Surrogate-model predictions

- 4H-carborundum [#186], pair made of a selenium dopant on a silicon site and a tin dopant on a carbon site: estimated HSE (remark: shallow levels aren't counted) (2+/+) CTL above the VBM 1.93 eV
- aluminium nitride, pair made of a calcium dopant on an aluminum site and a tin dopant on an aluminum site: ML-HSE (remark: shallow levels aren't counted) (2+/+) CTL above the VBM 0.11 eV
- wurtzite GaN [P63mc], W on Ga's site next to interstitial Be: estimated HSE (remark: shallow levels aren't counted) (3+/2+) CTL below the CBM 1.56 eV
- tetragonal rutile tin(IV) oxide, pair made of interstitial chlorine and interstitial nickel: ML-HSE (remark: shallow levels aren't counted) (2+/+) CTL below the CBM 0.82 eV
- sinoite (disilicon dinitride oxide), pair made of a fluorine dopant on a nitrogen site and interstitial chromium: estimated HSE association energy (F_N[2+] + Cr_i[+] ⇌ (F_N-Cr_i)[3+], positive if bound) -1.3 eV
- hafnium(IV) oxide [#29], cobalt interstitial migration, polar orthorhombic, charge state +1: ML-r²SCAN migration barrier 2.07 eV
- rutile germanium(IV) oxide, pair made of a fluorine dopant on an oxygen site and a gallium dopant on an oxygen site: estimated HSE association energy (F_O[+] + Ga_O[5+] ⇌ (F_O-Ga_O)[6+], positive if bound) -1.16 eV
- theta-aluminum(III) oxide [#12], pair made of a zirconium dopant on an aluminum site and interstitial manganese: ML-estimated HSE (remark: shallow levels aren't counted) (2+/+) CTL above the VBM 3.5 eV
- α-quartz SiO2 [P3221], Hf on Si's site next to interstitial Be: ML-estimated HSE association energy (neutral pair from neutral constituents, positive if bound) 0.61 eV
- monoclinic ZrO2 [P21/c], Ba on Zr's site next to Mg on Zr's site: estimated HSE association energy (Ba_Zr[0] + Mg_Zr[0] ⇌ (Ba_Zr-Mg_Zr)[0], positive if bound) 1.62 eV
- boron nitride [#216], boron-vacancy-assisted migration of boron-site cadmium, zinc-blende, charge state -4: estimated r²SCAN migration barrier 3.29 eV
- indium monophosphide, pair made of an oxygen dopant on a phosphorus site and a tantalum dopant on an indium site: ML-predicted HSE association energy (O_P[+] + Ta_In[+] ⇌ (O_P-Ta_In)[2+], positive if bound) 0.09 eV
- zirconium(IV) silicate [#141], pair made of an aluminum dopant on a silicon site and a cadmium dopant on a silicon site: ML-estimated HSE (remark: shallow levels aren't counted) (2−/3−) CTL above the VBM 2.28 eV
- ordered Hf0.5Zr0.5O2 [#7], pair made of the zirconium vacancy and interstitial fluorine, chemically ordered alloy: ML-HSE (remark: shallow levels aren't counted) (3−/5−) CTL below the CBM 3.05 eV
- hafnon (hafnium(IV) silicate), pair made of a lanthanum dopant on a hafnium site and the silicon vacancy: surrogate HSE association energy (neutral pair from neutral constituents, positive if bound) 1.48 eV
- diamond cubic Si [Fd-3m], Se on Si's site next to interstitial Li: ML-HSE association energy (neutral pair from neutral constituents, positive if bound) 0.54 eV